Properties predicted by machine learning (not calculations):

We ran ML-r²SCAN+rVV10 on a (001) slab of Er₄In₃Zn (#123) and found that its vacuum work function is 3.86 eV. We ran ML-r2SCAN on a (201) slab of ordered SrIn₀.₅Ga₃.₅ (#115) and found that its vacuum work function is 3.71 eV.